Estimates for ideal, clean interfaces

estimated r²SCAN+rVV10 predicts that the LiBr(100)/ZnTe(110) interface has a work of separation per unit area of 0.16 J m-2.

estimated r²SCAN+rVV10 predicts that Pna21 ZnCl2(010) on Fm-3m RbH(110) has a work of separation per unit area of 1.05 J m-2.

estimated r²SCAN+rVV10 predicts that the Cs2HgO2(110)/tetragonal BaTiO3(110) interface has a work of separation per unit area of 0.68 J m-2.

estimated r²SCAN+rVV10 predicts that I4/mcm TiSb2(110) on P-6m2 MoP(0001) has a work of separation per unit area of 3.77 J m-2.

estimated r²SCAN+rVV10 gives Ir(001) on top of Ni2B(101) (CuAl2 structure) (remark: this method has passed no lab check, and failed one on pairs that react) an interface separation energy of 4.94 J m-2.

estimated r²SCAN+rVV10 predicts that the YPd3(110)/Nb(111) interface has a work of separation per unit area of 4.22 J m-2.

estimated r²SCAN+rVV10 gives the hexagonal YSi2(10-11)/Mg(10-10) interface a work of separation per unit area of 1.48 J m-2.

estimated r²SCAN+rVV10 predicts that the Er(0001)/MnIr(110) interface has a work of separation per unit area of 3.8 J m-2.

estimated r²SCAN+rVV10 predicts that the ZnGeN2(100)/SiC(111)A [F-43m] interface has a work of separation per unit area of 3.52 J m-2.

estimated r²SCAN+rVV10 gives the Sc2C(0001)/ZrC(100) interface a work of separation per unit area of 2.59 J m-2.

estimated r²SCAN+rVV10 predicts that the Bi2GeO5(100)/TiO2(112) [I41/amd] interface has a work of separation per unit area of 1.31 J m-2.

estimated r²SCAN+rVV10 gives the MgAg(111)/Pt(111) interface a work of separation per unit area of 3.34 J m-2.